ML-DFT (r2SCAN) predicts that CaBi2La3 (P-3m1, trigonal) has a Θ_D of 182 K.

ML-DFT (r2SCAN) predicts that CaAgAu4Sn2 (R-3m) has a Θ_D of 124 K.

ML-DFT (r2SCAN) predicts that Fe2Re4Ni7B12Mo2 (Cmmm, orthorhombic) has a Θ_D of 603 K.

ML-DFT (r2SCAN) predicts that SnCu3Au4La2 (P-4m2, tetragonal) has a Θ_D of 153 K.

ML-DFT (r2SCAN) gives Ru3Zn2Hf3Ca5Sr (R3m, rhombohedral) a Θ_D of 203 K.

ML-DFT (r2SCAN) gives TiTa4N5 (I4/m, tetragonal) a Θ_D of 522 K.

ML-DFT (r2SCAN) predicts that La3LuCo9Si22Au (R-3c) has a Θ_D of 527 K.

ML-DFT (r2SCAN) predicts that AlSbGa (P2_1/c, monoclinic) has a Θ_D of 264 K.

ML-DFT (r2SCAN) gives Fe4Co8Sc (I4/mmm, tetragonal) a Θ_D of 462 K.

ML-DFT (r2SCAN) predicts that Pt4AgCa3 (P4/mmm, tetragonal) has a Θ_D of 224 K.

ML-DFT (r2SCAN) predicts that ZrTaN3 (Ama2) has a Θ_D of 504 K.

ML-DFT (r2SCAN) gives Pt2MgSrSb2 (P-3m1, trigonal) a Θ_D of 215 K.